A fitted model's guesses for possibly hypothetical materials:

Crystal	Symmetry	System	Method	Remark	Result
lanthanum oxide fluoride (LaOF)	Pmn21	(010) face	ML-r2SCAN meta-GGA	-	valence band maximum below the vacuum level 6.06 eV
yttrium chromite (110) (Pnma) deposited on iron disilicide (010) (Cmce)	-	-	ML-r²SCAN+rVV10	this method failed a lab check	work of separation W_sep 2.29 J/m^2
Sr3Nb2O8	C2/m	(010) face, from the bulk band edges	ML-r2SCAN meta-GGA	-	valence band maximum below the vacuum level 5.05 eV
tantalum nitride/β-Ga2O3 (100) stack	-	-	ML-r2SCAN meta-GGA	-	interfacial energy σ -2.53 J/m^2
Cr2V6Ge3	Pmna	(100) face	ML-r2SCAN meta-GGA	-	surface energy 2.15 J/m^2
strontium pyroantimonate (Sr2Sb2O7)	Cmcm	Sr/Sb site exchange, charge: 0	ML-r2SCAN meta-GGA	-	E_f (close antisite pair) 4.84 eV
BiAlxLu1−xO3 (x = 0.5)/SrxPb1−xTiO3 (x = 0.5) interface, pseudomorphic on SrTiO3(001)	-	-	an ML model of a dielectric-dependent hybrid + spin-orbit coupling	this method failed a lab check	ΔEv (first layer relative to the second layer) -0.43 eV
P63/mmc NiAs(10-10) on Fm-3m Au(110)	-	-	ML-r²SCAN+rVV10	this method failed a lab check	work of separation W_sep 1.81 J/m^2
Na3YBi2O6	C2/m	-	ML-r²SCAN+rVV10	without LO-TO splitting	highest Γ-point phonon frequency 507 cm-1
zirconium monoarsenide/6H-SiC (000-1) stack	-	-	ML-r²SCAN with HSE06 band edges	this method failed a lab check	Ec − EF at the interface 1.08 eV
V3Ir on Si(001)	-	-	ML-r²SCAN with HSE06 band edges	this method failed a lab check	Ec − EF at the interface 0.55 eV
Tb5O10Se2Br3	Pnma	-	ML-HSE06 hybrid DFT	4f levels left out	estimated bandgap 5.23 eV
Ta3NaO6	Pmmm	-	ML-r²SCAN+U	-	formation energy -2.71 eV per atom
NbCrN/InAlP2 (001) stack	-	-	ML-r2SCAN meta-GGA	-	interfacial energy σ 0.26 J/m^2
SrMn3O6	C2	(131) surface	ML-RPBE	-	RPBE-calculated adsorption energy E_ads for CO -0.31 eV
CdZnAsCl	Pna21	-	ML-HSE06 hybrid DFT	-	estimated bandgap 2.05 eV